Machine-learning estimates, not calculations

At the ML-estimated r2SCAN+rVV10 level, KF(100) deposited on ZrSe₃(001) shows a work of separation of 0.23 J/m^2.

At the ML-estimated r2SCAN+rVV10 level, Pnma TiSi(210) on I4/mcm Mo5Si3(100) shows a work of separation of 3.92 J/m^2.

At the ML-estimated r2SCAN+rVV10 level, PtCoO₂(011̄2) deposited on Mg₂NF(101) (remark: this method failed a lab check: work of separation) shows a work of separation of 0.97 J/m^2.

According to ML-estimated r2SCAN+rVV10, CoSn₂(101) deposited on SrMg₂N₂(0001) (remark: this method failed a lab check: work of separation) has a work of separation of 0.91 J/m^2.

At the ML-estimated r2SCAN+rVV10 level, CrO₂(100) deposited on Ga(111) shows a work of separation of 1.65 J/m^2.

According to ML-estimated r2SCAN+rVV10, SrMg(100) deposited on LaRh(010) has a work of separation of 1.18 J/m^2.

At the ML-estimated r2SCAN+rVV10 level, P21/m MoTe2(001) on Pnma HfSi(001) shows a work of separation of 0.84 J/m^2.

According to ML-estimated r2SCAN+rVV10, LaCuO₃(112̄0) deposited on Cr₂O₃(011̄2) (remark: this method failed a lab check: work of separation) has a work of separation of 1.32 J/m^2.

According to ML-estimated r2SCAN+rVV10, P63/mmc Be(0001) on P4/nmm LaCuOSe(102) (remark: this method failed a lab check: work of separation) has a work of separation of 1.16 J/m^2.

According to ML-estimated r2SCAN+rVV10, IrGe(011) deposited on SrMg₂N₂(101̄1) (remark: this method failed a lab check: work of separation) has a work of separation of 1.71 J/m^2.

According to ML-estimated r2SCAN+rVV10, Er(101̄0) deposited on SrMg₂Sb₂(101̄1) (remark: this method failed a lab check: work of separation) has a work of separation of 1.31 J/m^2.

According to ML-estimated r2SCAN+rVV10, hexagonal YSi₂(101̄0) deposited on ZrC(100) has a work of separation of 2.4 J/m^2.

At the ML-estimated r2SCAN+rVV10 level, Y₂C(101̄4) deposited on BaNb₂O₆(010) (remark: this method failed a lab check: work of separation) shows a work of separation of 1.64 J/m^2.

According to ML-estimated r2SCAN+rVV10, YH₂(110) deposited on YRh₂(110) has a work of separation of 2.81 J/m^2.

According to ML-estimated r2SCAN+rVV10, LuMg(100) deposited on Ti₂O₃(0001) has a work of separation of 2.52 J/m^2.

At the ML-estimated r2SCAN+rVV10 level, Pm-3m NiAl(110) on Pm-3m UO3(110) (remark: this method failed a lab check: work of separation) shows a work of separation of 1.65 J/m^2.